According to ML-r2SCAN shifted to the HSE06 gap, Al2H3F3 (R32) has an optical birefringence at 589 nm of 0.030.
At the ML-r2SCAN shifted to the HSE06 gap level, CdCuF5 (P-1) shows an optical birefringence at 589 nm of 0.35.
According to ML-r2SCAN+rVV10 shifted to the HSE06 gap, Te3SO8 (P-1) has an optical birefringence at 589 nm of 0.156.
According to ML-r2SCAN+rVV10 shifted to the HSE06 gap, Mo3S6Se2W (P3m1) has an optical birefringence at 589 nm of 1.40.